Machine-learning estimates, not calculations

* P6322 Ni3N(0001) on F-43m ZnSe(111)A: ML-r²SCAN+rVV10 (remark: this method failed a lab check: work of separation) work of separation 1.6 J/m^2
* P21/c TaON(100) on Fm-3m K2SnCl6(100): ML-r²SCAN+rVV10 work of separation 0.5 J/m^2
* Pt$_2$Ge$_3$(100) deposited on β-W(110): ML-r²SCAN+rVV10 work of separation 4.4 J/m^2
* V(110) on CaSnO3(001) (orthorhombic perovskite structure): ML-r²SCAN+rVV10 (remark: this method failed a lab check: a work of adhesion's change between two substrates) work of separation 4.5 J/m^2
* Ti$_3$InN(100) deposited on YPo(100): ML-r²SCAN+rVV10 work of separation 1.2 J/m^2
* Nb$_5$N$_6$(10-12) deposited on KAgO(110): ML-r²SCAN+rVV10 (remark: this method failed a lab check: work of separation) work of separation 1.4 J/m^2
* Pnma Sr2Ge(001) on Pnma SrCaGe(001): ML-r²SCAN+rVV10 work of separation 1.4 J/m^2
* Be(10-11) deposited on YPd$_3$(110): ML-r²SCAN+rVV10 work of separation 3.8 J/m^2
* LiPd(10-10) deposited on Mo(100): ML-r²SCAN+rVV10 work of separation 3.5 J/m^2
* Fm-3m Pt(110) on R-3m Sr2NI(0001): ML-r²SCAN+rVV10 (remark: this method failed a lab check: work of separation) work of separation 0.7 J/m^2
* Er$_2$O$_2$Se(01-11) deposited on BaO(100): ML-r²SCAN+rVV10 work of separation 0.7 J/m^2
* CuAu$_3$(100) deposited on NdMg$_2$(100): ML-r²SCAN+rVV10 work of separation 2.8 J/m^2
* hexagonal NbN(10-10) deposited on Bi$_2$Te$_2$S(0001): ML-r²SCAN+rVV10 (remark: this method failed a lab check: work of separation) work of separation 0.4 J/m^2
* TaN(11-20) (P-6m2) deposited on MgCN$_2$(01-12): ML-r²SCAN+rVV10 (remark: this method failed a lab check: work of separation) work of separation 1.5 J/m^2
* ZnSiN$_2$(120) deposited on LiRhO$_2$(0001): ML-r²SCAN+rVV10 work of separation 1.3 J/m^2
* P-31m CaSb2O6(10-12) on Fm-3m LiI(111): ML-r²SCAN+rVV10 work of separation 0.8 J/m^2